ML estimates for possibly hypothetical materials

We ran ML-PBEsol on the (001) surface of Y3NiTe (Immm) and found that its surface energy is 0.70 J/m^2.
When the (101) face of La₂Sc₃SnO₅ (P2/m, #10) is calculated with ML-r²SCAN, the surface energy is 0.93 J/m^2.